Machine-learning estimates for known or invented materials

crystal	method	mass density [g/cm³]
glassy silicon strontium oxynitride (Sr/(Si+Sr) = 0.17, N/(N+O) = 0.18)	an ML model of a learned potential	2.81
amorphous Si31Ge8Se41S20	an ML model of a learned potential	2.84
amorphous Sb9Si8Se83	an ML model of a learned potential	4.14
amorphous Sb66Sc34 oxide	an ML model of a learned potential	4.31
amorphous As35Ga12Si8Te38Se7	an ML model of a learned potential	4.85
glassy As₀.₂₉Si₀.₂₄Te₀.₂₃Ga₀.₁₃Se₀.₁₁	an ML model of a learned potential	4.43
glassy Si₀.₇₈La₀.₂₂O₁.₈₉	an ML model of a learned potential	3.13
amorphous Ge22Te78	an ML model of a learned potential	5.37
glassy silicon strontium tantalum oxynitride (Sr/(Si+Sr+Ta) = 0.27, Ta/(Si+Sr+Ta) = 0.08, N/(N+O) = 0.31)	an ML model of a learned potential	3.69
glassy Ge₀.₅₃Se₀.₃₄As₀.₁₃	an ML model of a learned potential	4.73
glassy aluminum silicon oxynitride (Si/(Al+Si) = 0.27, N/(N+O) = 0.27)	an ML model of a learned potential	2.88
glassy S₀.₅₂As₀.₃₁Sb₀.₁₇	an ML model of a learned potential	3.58
glassy silicon strontium oxynitride (Sr/(Si+Sr) = 0.13, N/(N+O) = 0.16)	an ML model of a learned potential	2.69
glassy Ge₀.₄₂Se₀.₃₅Sb₀.₁₆As₀.₀₇	an ML model of a learned potential	4.96
glassy Si₀.₆₁Al₀.₂₇Sc₀.₁₂O₁.₈	an ML model of a learned potential	2.47
glassy Te₀.₅₈Se₀.₃Sb₀.₀₉S₀.₀₃	an ML model of a learned potential	5.40